* PtTe3 in No. 164, (0001) slab: ML-r2SCAN adsorption energy E_ads of H at the r2SCAN level 0.61 eV
* Cs2Te4O9 in I-42d, (001) surface: an ML model of the study of adsorption in HSE06+D4 (starting from r2SCAN's structures) E_ads(N) from HSE06+D4 2.62 eV
* ordered Mg0.5Cd0.5F2 in No. 65, (010) slab: ML-RPBE RPBE adsorption energy of OH 2.18 eV
* Mo3SiN in No. 221, (100) slab: ML-r2SCAN adsorption energy E_ads of H at the r2SCAN level -0.57 eV
* Sn2Hf4N3 in No. 12, (100) slab: ML-BEEF-vdW, on RPBE's structures adsorption energy ΔE_O calculated with the BEEF-vdW functional -0.62 eV
* Pd5Mn in No. 189, (20-21) slab: ML-RPBE DFT (RPBE) adsorption energy for H* -0.39 eV
* BaPt2Si2 in Fddd, (100) surface: ML-r2SCAN r2SCAN-calculated adsorption energy E_ads for NH3 -0.92 eV
* Ga4Mg in No. 147, (0001) slab: ML-RPBE DFT (RPBE) adsorption energy for N* 0.41 eV
* ordered Al0.75Ga1.25O3 in No. 230, (110) slab: an ML model of the study of adsorption in HSE06 (starting from r2SCAN's structures) E_ads(F) from HSE06 -0.07 eV
* MgN2 in No. 194, (10-10) slab: an ML model of the study of adsorption in HSE06 (starting from r2SCAN's structures) E_ads of CO (HSE06) -0.66 eV
* Pu2U3Al10Fe5 in P6/mmm, (0001) surface: ML-RPBE DFT (RPBE) adsorption energy for O* -1.98 eV
* ZrFe4Si2 in P42/mnm, (110) surface: ML-RPBE DFT (RPBE) adsorption energy for O* -1.66 eV
* Sn4PtCo15 in No. 123, (115) slab: ML-RPBE DFT (RPBE) adsorption energy for H* -0.54 eV
* BaPtNb in No. 63, (130) slab: ML-r2SCAN adsorption energy E_ads of O at the r2SCAN level -2.60 eV
* Zr3WN6 in Ia-3, (111) surface: an ML model of the study of adsorption in HSE06+D4 (starting from r2SCAN's structures) E_ads(H) from HSE06+D4 -0.84 eV
* Fe2NiRh in Cmmm, (110) surface: ML-r2SCAN r2SCAN-calculated adsorption energy E_ads for OOH 2.72 eV